Surrogate-model predictions

estimated r2SCAN+rVV10 run on cubic ScPd₃(110) on hexagonal ZrB₂(0001) finished: work of separation = 4.74 J m-2
estimated r2SCAN+rVV10 run on P-6m2 ZrTe(10-11) on I-43m Pd16S7(110) finished: work of separation = 3.17 J m-2
estimated r2SCAN+rVV10 run on R-3m Pt2Te3(0001) on I4/mcm Ni2B(110) finished: work of separation = 2.15 J m-2
estimated r2SCAN+rVV10 run on Fm-3m Na2O(110) on F-43m YNiSb(110) finished: work of separation = 1.08 J m-2
estimated r2SCAN+rVV10 run on Im-3m Cs(100) on P-4m2 InGaSb2(100) [zincblende (110)] (remark: this method failed a lab check: work of separation) finished: work of separation = 0.91 J m-2
estimated r2SCAN+rVV10 run on P-3m1 Co2AlSi2(01-11) on P4mm PbTiO3(100) (remark: this method failed a lab check: work of separation) finished: work of separation = 1.55 J m-2
estimated r2SCAN+rVV10 run on cubic BaF₂(111) on monoclinic MgGeO₃(110) finished: work of separation = 0.78 J m-2
estimated r2SCAN+rVV10 run on cubic LaP(100) on cubic KCl(100) finished: work of separation = 0.62 J m-2
estimated r2SCAN+rVV10 run on trigonal SiTe₂(101̄0) on tetragonal NbAs(103) finished: work of separation = 0.82 J m-2
estimated r2SCAN+rVV10 run on orthorhombic V₂C(010) on C40 NbGe₂(0001) finished: work of separation = 4.23 J m-2
estimated r2SCAN+rVV10 run on Ta(110) on Ti-ended Ti3SiC2(0001) (312 MAX structure) (remark: this method has passed no lab check, and failed one on pairs that react) finished: work of separation = 4.7 J m-2
estimated r2SCAN+rVV10 run on P63/mmc Nb2AlC(0001) on Fm-3m ZrB12(111) finished: work of separation = 8.13 J m-2
estimated r2SCAN+rVV10 run on rhombohedral Sb₂Te₃(0001) on orthorhombic TlF(100) finished: work of separation = 0.28 J m-2
estimated r2SCAN+rVV10 run on tetragonal KN₃(100) on rhombohedral NaHoS₂(0001) finished: work of separation = 0.3 J m-2
estimated r2SCAN+rVV10 run on cubic Cs₂TeCl₆(110) on orthorhombic Sr₃GeO(100) finished: work of separation = 1.43 J m-2
estimated r2SCAN+rVV10 run on orthorhombic VB(010) on cuprite Cu₂O(110) (remark: this method failed a lab check: work of separation) finished: work of separation = 3.78 J m-2
estimated r2SCAN+rVV10 run on MoSi2-type TaNi₂(001) on orthorhombic Ca₂Si(100) (remark: this method failed a lab check: work of separation) finished: work of separation = 2.42 J m-2
estimated r2SCAN+rVV10 run on CaCu5-type YCo₅(101̄0) on cubic TiIr₃(100) finished: work of separation = 5.07 J m-2
estimated r2SCAN+rVV10 run on Tl(0001)/TiO₂(101) (anatase structure) (remark: this method failed a lab check: a work of adhesion's change between two substrates) finished: work of separation = 0.5 J m-2
estimated r2SCAN+rVV10 run on orthorhombic NiGe(001) on cubic Ir(100) finished: work of separation = 4.08 J m-2
estimated r2SCAN+rVV10 run on fcc Rh(111) on orthorhombic Sr₂Si(010) (remark: this method failed a lab check: work of separation) finished: work of separation = 3.09 J m-2
estimated r2SCAN+rVV10 run on Li(110) on KBr(110) (rock salt structure) (remark: this method failed a lab check: a work of adhesion's change between two substrates) finished: work of separation = 0.36 J m-2
estimated r2SCAN+rVV10 run on hexagonal Hf(101̄1) on bct Pa(101) finished: work of separation = 3.59 J m-2
estimated r2SCAN+rVV10 run on P21/m ZrTe3(001) on Cmcm VB(001) finished: work of separation = 1.69 J m-2